Machine-learning estimates, not calculations

compound, symmetry, system, method, result
β-gallium sesquioxide, C2/m, complex formed by the F interstitial and a Zr atom occupying a Ga lattice site, ML-estimated HSE06, pairing energy (> 0 is attractive) for Fermi energy at the conduction band edge 1.01 eV
zinc-blende gallium monoarsenide, -, complex formed by the Mn interstitial and a Li atom occupying a Ga lattice site, surrogate HSE06, pairing energy (> 0 is attractive) for Li_Ga^2- + Mn_i^2+ -> (Li_Ga-Mn_i)^0 1.81 eV